Estimates, from a fitted model

Columns: ML-estimated highest phonon frequency [cm^-1]; ML-estimated hardness [HV]
Mg<sub>0.2</sub>Mn<sub>0.8</sub>Cr<sub>2</sub>O<sub>4</sub> 680, 1200
CI<sub>0.95</sub>O<sub>0.05</sub>N 2300, 150
RbCuF3 490, 240
K<sub>0.85</sub>Li<sub>0.15</sub>TaGe<sub>3</sub>O<sub>9</sub> 1000, 623
Y<sub>3</sub>Re<sub>0.9</sub>Mo<sub>0.1</sub>O<sub>8</sub> 830, 900
CsAgN<sub>2</sub> 1500, 140
Ca<sub>2</sub>FeWO<sub>6</sub> 800, 753
Cs3Ni2I9 210, 80
Li2S0.5W0.5O4 1100, 320
SnIN 710, 310
Sr<sub>0.02</sub>Eu<sub>0.98</sub>I<sub>3</sub> 140, 80
GdAl<sub>3</sub>N<sub>4</sub>O<sub>12</sub> 1400, 390
Cl<sub>2</sub>O<sub>6</sub>Zn 1100, 190
BeCO3 1600, 548
Eu<sub>0.12</sub>Lu<sub>0.88</sub>PO<sub>4</sub> 1100, 800
Rb<sub>2</sub>PtBr<sub>6</sub> 240, 90
Zn<sub>0.9</sub>Fe<sub>0.1</sub>S 340, 240
RuH4Ru3 820, 718
CrAg(ZrSe<sub>3</sub>)<sub>2</sub> (No. 13) 280, 260
Pb2SrTeO6 710, 410
Ca<sub>9</sub>Zr<sub>3</sub>Mn<sub>3</sub>Si<sub>9</sub>Ge<sub>2</sub> 390, 611
Br<sub>2</sub>O<sub>5</sub> 890, 160
CaNiO<sub>2</sub> 570, 693
CrVO3 670, 1600